Surrogate-model predictions

According to estimated r2SCAN, mobile interstitial As [-1] in LaAlO3 (rhombohedral) has an activation energy for migration of 0.99 eV.
At the ML-estimated HSE06 level, a complex of the Li-on-Be substitution and Nb at a site normally held by Be at nearest-neighbour separation in wurtzite BeO shows a binding energy of the complex formed via Li_Be(-1) + Nb_Be(+3) → Li_Be–Nb_Be(+2) of 1.82 eV.
At the estimated HSE06 level, the first-neighbour pair formed by Se substituting for O and interstitial Cu in rutile SnO2 shows a binding energy (Fermi level at mid-gap) of 0.4 eV.
According to ML-HSE06, B at a Hf site next to W on the Hf site in monoclinic HfO2 (remark: shallow levels aren't counted) has a thermodynamic charge transition level (+1/0) from the valence band of 3.23 eV.
At the ML-estimated HSE06 level, a nearest-neighbor pair of interstitial sodium and a tin atom occupying a carbon site in cubic diamond (C) shows a neutral binding energy of 0.03 eV.
According to ML-HSE06, the Be_B-Na_B pair in h-BN (P63/mmc) has a binding energy (Fermi level at mid-gap) of -0.09 eV.
According to estimated HSE06, a complex of Cl substituting for S and Cu at an interstitial site at nearest-neighbour separation in bulk 2H-WS2 (remark: shallow levels aren't counted) has a +1/0 charge-state transition energy above the VBM of 0.75 eV.
According to surrogate DFT-HSE06, titanium substituting for molybdenum complexed with a vanadium interstitial in molybdenite (MoS2) (No. 194) has a pair binding energy (> 0 is attractive) for neutral defects of 3.29 eV.
At the ML-estimated r2SCAN level, migration of interstitial Ta in YF3 (Pnma) (orthorhombic, charge 0) shows a migration barrier of 1 eV.
At the surrogate HSE06 level, Ta in place of one Zn atom beside Nb on the Zn site in zinc-blende ZnTe shows a binding energy of the neutral pair of 0.49 eV.
At the ML-estimated HSE06 level, the Al_Si-Ta_Si complex in β-Si3N4 (P63/m) shows an energy released by the reaction Al_Si(0) + Ta_Si(+1) → Al_Si–Ta_Si(+1) of 0.11 eV.
According to ML-estimated HSE06, interstitially diffusing Mo in charge state +3 in ZrO2 (monoclinic) has a kinetic barrier to long-range diffusion of 2.46 eV.
According to ML-HSE06, a nearest-neighbor pair of substitutional Sr on the Ga sublattice and Hf in place of one Ga atom in monoclinic Ga2O3 has a neutral binding energy of 3.8 eV.
At the ML-estimated HSE06 level, W_int [0] in zinc-blende CdTe shows a migration barrier of 1.01 eV.
According to ML-predicted HSE06, Ge on Ga's site next to a vacancy of As in zinc-blende GaAs has a binding energy (Fermi level at the valence band's top) of 0.09 eV.
At the ML-HSE06 level, the Ca-on-Si substitution with P substituting for Si as its nearest neighbour in alpha-quartz SiO2 (P3221) shows a fixed-charge binding energy (q = 0) of 1.89 eV.
At the surrogate HSE06 level, interstitial Cu paired with a vacancy left by a missing Si atom at nearest-neighbour distance in diamond cubic Si (Fd-3m) (remark: shallow levels aren't counted) shows a transition level above valence band (0/-1) of 0.66 eV.
At the ML-predicted HSE06 level, Ba on the Ga sublattice immediately neighbouring substitutional C on the As site in CuAu-I ordered InGaAs2 (an ordered alloy) shows a binding energy for E_F pinned at the valence band's top of 0.85 eV.
At the ML-estimated HSE06 level, Ca substituting for Ga next to interstitial Co in zinc-blende GaP (remark: shallow levels aren't counted) shows a ε(0/-1) − E_V of 2.23 eV.
According to estimated r2SCAN, W interstitial, q = +6 in cuprite Cu2O has an activation energy for migration of 1.34 eV.
At the ML-predicted HSE06 level, P occupying one Ga site as a nearest neighbour of the Ga interstitial in wurtzite GaN (remark: shallow levels aren't counted) shows a location of ε(+3/+1) above the valence band edge of 1.99 eV.
According to ML-HSE06, a single Li atom replacing Al as a nearest neighbour of a single Ni interstitial in 2H-AlN has a binding energy (positive if they attract) (between neutral defects) of 4.38 eV.
According to estimated HSE06, a complex of a F_P substitution and substitutional Si on the P sublattice in zinc-blende InP has a binding energy evaluated at the valence band's top of 0.68 eV.
According to estimated HSE06, interstitial Ni and one Cd atom in place of a host Ge atom side by side in tetragonal GeO2 (remark: shallow levels aren't counted) has a 0/-1 thermodynamic level (from VBM) of 2.8 eV.
At the ML-HSE06 level, a single Y atom replacing Hf in the first coordination shell of the Sc-on-Hf substitution in HfZrO4 (Pc) (an ordered alloy) shows a binding energy (positive if they attract) (Fermi level at the host's own trapped hole's level) of 0.91 eV.
At the ML-predicted HSE06 level, the Zr_Zn-Fe_i pair in B4 ZnO (remark: shallow levels aren't counted) shows a (+2/+1) level measured from the valence band maximum of 2.46 eV.
At the ML-HSE06 level, selenium hopping via vacancies in HfSiO4 (I41/amd) (zircon-type, on O's site, paired with a vacancy of O, charge +2) shows a hopping barrier for long-range diffusion of 3.06 eV.
According to ML-predicted r2SCAN, the -1 state of interstitial P in AlAs (zinc-blende) has a migration energy of 0.89 eV.
At the ML-predicted r2SCAN level, interstitial As atoms with charge +3 in Sc2O3 (Ia-3) (bixbyite) shows an energy barrier for diffusion (excluding formation) of 1.83 eV.
According to estimated HSE06, S on O's site next to Si on O's site in theta-Al2O3 (C2/m) has a binding energy associated with S_O(0) + Si_O(+2) → S_O–Si_O(+2) of 1.48 eV.
At the surrogate r2SCAN level, the Cu_Si-V_Si pair in orthorhombic NiSi shows an activation energy for migration of 1.62 eV.
According to ML-estimated HSE06, one Se atom in place of a host O atom in the first coordination shell of F on the O sublattice in crystalline InGaZnO4, with Ga and Zn ordered in rows (remark: shallow levels aren't counted) has a ε(+2/+1) above the valence band maximum of 0.54 eV.